Ba2CuPd3O6 (Fmmm, no. 69); ML-r2SCAN+rVV10; bulk modulus: 103 GPa
Ca4MgIn2NiS9 (P-42m, no. 111); ML-r²SCAN; bulk modulus: 53 GPa
Sr2Mg3CdNiS7 (R-3m, no. 166); ML-r²SCAN; bulk modulus: 71 GPa
TaIr2Se2S (I4/mmm, no. 139); ML-r2SCAN+rVV10; bulk modulus: 68 GPa
CuMnGeS4 (Imma, no. 74); ML-r²SCAN; bulk modulus: 84 GPa
Sr3MgO4 (Imm2); ML-r²SCAN; bulk modulus: 86 GPa
BeSiP2 (Pna2_1, no. 33); ML-r²SCAN; bulk modulus: 98 GPa
La7TaCr7As22 (Cm, no. 8); ML-r2SCAN+rVV10; bulk modulus: 79 GPa
Mg8Zn3Ru3 (P3, no. 143); ML-r²SCAN; bulk modulus: 76 GPa
Th3SeS2 (I4/mmm, no. 139); ML-r²SCAN; bulk modulus: 113 GPa
LiCdVO4 (C2/m, no. 12); ML-r2SCAN+rVV10; bulk modulus: 87 GPa
Bi7Ga16PS32 (I4, no. 79); ML-r²SCAN; bulk modulus: 27.1 GPa
Hf3Ti3CoIn2 (P-62m); ML-r²SCAN; bulk modulus: 115 GPa
SrGaPrTe4 (I222, no. 23); ML-r2SCAN+rVV10; bulk modulus: 34.7 GPa
Cu2ZnSrS4 (Pc); ML-r2SCAN+rVV10; bulk modulus: 67 GPa
Sc2WSi2 (P4/mbm, no. 127); ML-GGA-PBEsol; bulk modulus: 141 GPa
IrAu2In2Te2 (C2/m, no. 12); ML-r2SCAN+rVV10; bulk modulus: 73 GPa
CsYW3O8 (R-3, no. 148); ML-r2SCAN+rVV10; bulk modulus: 73 GPa
Ti3ZnO3Ni (Pm-3m, no. 221); ML-r²SCAN; bulk modulus: 198 GPa
YIr2GaGe (P4/nmm); ML-r²SCAN; bulk modulus: 169 GPa
Cu6Se2Br3Cl (Immm, no. 71); ML-r²SCAN; bulk modulus: 48.5 GPa
Tl2Ag4W3O12 (C2, no. 5); ML-r2SCAN+rVV10; bulk modulus: 57 GPa
Pb2SmIClF5 (C2, no. 5); ML-r2SCAN+rVV10; bulk modulus: 46.8 GPa
Lu2CaTaO6 (P2_1/c, no. 14); ML-r²SCAN; bulk modulus: 163 GPa